Estimated by a model fitted to DFT

## SrPd5 (10-10) (P6/mmm) on a Mo5Ge3 (101) (I4/mcm) substrate
ML-predicted r2SCAN+rVV10 results
interfacial work of separation: 3.7 J/m2

## TaN (10-10) (P-6m2) on an Y6WO12 (11-20) (R-3) substrate
ML-predicted r2SCAN+rVV10 results
remark: this method failed a lab check: work of separation
interfacial work of separation: 1.02 J/m2

## YOF (0001) (R-3m) on a NaLuS2 (0001) (R-3m) substrate
ML-predicted r2SCAN+rVV10 results
interfacial work of separation: 0.43 J/m2

## Nb3Se4 (10-10) (P6_3/m) on a NbSe3 (001) (P2_1/m) substrate
ML-predicted r2SCAN+rVV10 results
interfacial work of separation: 1.4 J/m2

## Mo3Si (111) (Pm-3n) on a CaAgP (0001) (P-62m) substrate
ML-predicted r2SCAN+rVV10 results
remark: this method failed a lab check: work of separation
interfacial work of separation: 1.84 J/m2

## RbTbSe2 (10-11) (R-3m) on a K2PdCl4 (111) (P4/mmm) substrate
ML-predicted r2SCAN+rVV10 results
interfacial work of separation: 0.6 J/m2

## Ti5Al2C3 (0001) (R-3m) on a ZrNi3 (0001) (P6_3/mmc) substrate
ML-predicted r2SCAN+rVV10 results
interfacial work of separation: 4.49 J/m2

## Fe3C (010) (Pnma) on a NiTe2 (0001) (P-3m1) substrate
ML-predicted r2SCAN+rVV10 results
interfacial work of separation: 2.29 J/m2

## Pm-3m NbRh3(110) on C2/m Ti8Se3(001)
ML-predicted r2SCAN+rVV10 results
interfacial work of separation: 4.25 J/m2

## Mg (0001) (P6_3/mmc) on a BiVO4 (010) (Pbcn) substrate
ML-predicted r2SCAN+rVV10 results
remark: this method failed a lab check: work of separation
interfacial work of separation: 1.4 J/m2

## Cu (110) (Fm-3m) on a Hf5Si3 (10-10) (P6_3/mcm) substrate
ML-predicted r2SCAN+rVV10 results
interfacial work of separation: 3.64 J/m2

## Cs (110) (Im-3m) on a Ru (10-11) (P6_3/mmc) substrate
ML-predicted r2SCAN+rVV10 results
interfacial work of separation: 1.22 J/m2

## Ta3AlC2 (0001) (P6_3/mmc) on a Th2N2Te (103) (I4/mmm) substrate
ML-predicted r2SCAN+rVV10 results
remark: this method failed a lab check: work of separation
interfacial work of separation: 2.29 J/m2

## BaTiO3 (100) (Amm2) on a Na2O (111) (Fm-3m) substrate
ML-predicted r2SCAN+rVV10 results
interfacial work of separation: 1.25 J/m2

## interface between RuAl (110) and KMgF3 (110)
ML-predicted r2SCAN+rVV10 results
remark: this method failed a lab check: a work of adhesion's change between two substrates
interfacial work of separation: 0.56 J/m2

## BaPd (010) (Cmcm) on an Au (100) (Fm-3m) substrate
ML-predicted r2SCAN+rVV10 results
interfacial work of separation: 1.76 J/m2